Estimated by a model fitted to DFT

monoclinic ZrO2, As at a site normally held by O in the first coordination shell of the In-on-Zr substitution; ML-estimated HSE06; pair binding energy for a Fermi level at the conduction band's bottom 0.17 eV
wurtzite AlN (P63mc), B_Al substitution paired with an extra, interstitial K atom; ML-predicted HSE06; neutral complex dissociation energy 0.62 eV
ZB GaAs, Lu on Ga's site next to interstitial Ni; surrogate HSE06; binding energy of the complex formed via Lu_Ga(0) + Ni_i(0) → Lu_Ga–Ni_i(0) 0.17 eV
bulk hexagonal BN, 1NN complex of substitutional La on the B site with Ga substituting for B; surrogate HSE06; pair binding energy for a Fermi level at the conduction band's bottom 0.53 eV
ZB InP, nearest-neighbor pair of interstitial P and Al at an In site; ML-estimated HSE06; energy released by the reaction Al_In(0) + P_i(+3) → Al_In–P_i(+3) 0.36 eV
zinc-blende SiGe (F-43m), single F interstitial adjacent to interstitial O, an ordered alloy; ML-estimated HSE06; complex binding energy for total charge +1 0.53 eV
zinc-blende ZnTe, empty Zn lattice site paired with the V_Zn defect at nearest-neighbour distance; ML-predicted HSE06; neutral complex dissociation energy 0.98 eV
4H-SiC, substitutional Si on the C sublattice next to a Ni atom at an interstitial site; ML-estimated HSE06; defect-pair binding energy for Si_C(0) + Ni_i(-1) → Si_C–Ni_i(-1) 0.48 eV